1. Cu₄La₃O₁₀Y (C2/c, no. 15): ML-DFT (r2SCAN) (remark: without LO-TO splitting) highest Γ-point phonon frequency 633 1/cm